Machine-learning estimates, not calculations

cubic TmAu (110)/orthorhombic Ag₂BaSnS₄ (001) by estimated r²SCAN+rVV10 (remark: this method failed a lab check: work of separation) => work of separation 1.77 J/m^2
C49 ZrSi₂ (010)/trigonal Hf₂N₂S (011̄1) by estimated r²SCAN+rVV10 (remark: this method failed a lab check: work of separation) => work of separation 2.35 J/m^2